| compound | symmetry | theory | result |
|---|---|---|---|
| BaAs2SiS4 | C222_1 | ML-r2SCAN+rVV10 | static ε_r 10.5 |
| Na2Sr3PaS6 | C2/m | ML-r2SCAN+rVV10 and PBEsol+U | high-frequency dielectric constant ε_∞ 4.77 |